Predictions of a model fitted to DFT for materials that may not exist (not simulated directly).

When Y2Cr3SO12F3 (11-2) [No. 12] (from the bulk band edges) is calculated with ML-HSE06, the ionization energy is 7.78 eV. When In2Ge2O7 (110) [No. 12] (from the bulk band edges) is calculated with ML-r2SCAN, the ionization energy is 8.02 eV. When the (31-1) surface of RbNaCaLu4O8 [P21/m] (from the bulk band edges) is calculated with ML-r2SCAN, the ionization energy is 4.70 eV. When NaMnGeF5 (11-1) [No. 15] (from the bulk band edges) is calculated with ML-HSE06, the ionization energy is 6.38 eV. We ran ML-HSE06 on the (31-2) surface of Sr3Ga2O6 [P-1] (from the bulk band edges) and found that its ionization energy is 5.91 eV. When NdClO (201) [No. 129] (from the bulk band edges) is calculated with ML-r2SCAN (remark: 4f levels left out), the ionization energy is 6.58 eV. When the (001) surface plane of strontium gadolinium nickel oxide SrGd2Ni2O8 [No. 42] (from the bulk band edges) is calculated with ML-r2SCAN, the ionization energy is 4.66 eV. We ran ML-HSE06 on the (101) surface plane of strontium palladium iridium oxide Sr2PdIrO6 [No. 12] (from the bulk band edges) and found that its ionization energy is 5.70 eV.